Machine-learning estimates, not calculations

ML-estimated HSE06 gives a Be-for-Hf substitution complexed with the O vacancy in monoclinic hafnia (P2_1/c) (remark: shallow levels aren't counted) a charge-state transition level (−/2−) referenced to the VBM of 5.04 eV.
ML-predicted HSE06 gives a Si-for-O substitution complexed with F at an interstitial site in bixbyite indium(III) oxide (Ia-3) (remark: shallow levels aren't counted) a charge-state transition level (3+/+) referenced to the VBM of 2.06 eV.
estimated HSE06 gives As on Si's site next to Hf on Si's site in beta-Si3N4 (P63/m) (remark: shallow levels aren't counted) a charge-state transition level (2−/3−) referenced to the VBM of 4.99 eV.
estimated HSE06 predicts that Cl at an interstitial site complexed with vanadium at an interstitial site in monoclinic zirconium dioxide (remark: shallow levels aren't counted) has a charge-state transition level (4+/3+) referenced to the VBM of 1.91 eV.
ML-predicted HSE06 gives a Hf-for-Ga substitution complexed with Na at an interstitial site in gallium antimonide (remark: shallow levels aren't counted) a charge-state transition level (2+/0) referenced to the VBM of 0.63 eV.
estimated HSE06 gives a Fe-for-Ti substitution complexed with an I-for-O substitution in antiferrodistortive STO (remark: shallow levels aren't counted) a charge-state transition level (2+/+) referenced to the VBM of 0.77 eV.
estimated HSE06 gives Ca on Si's site next to N on O's site in ZrSiO4 (I41/amd) (remark: shallow levels aren't counted) a charge-state transition level (5+/4+) referenced to the VBM of 0.36 eV.
surrogate HSE06 gives a N-for-P substitution complexed with Mn at an interstitial site in indium phosphide (remark: shallow levels aren't counted) a charge-state transition level (+/0) referenced to the VBM of 1.05 eV.